Predictions of a model fitted to DFT for real and hypothetical materials (not first-principles results)

Q: What does ML-r2SCAN+rVV10 give for P9H10BrIO in P-1?
A: The formation energy with SOC is -0.2 eV/atom.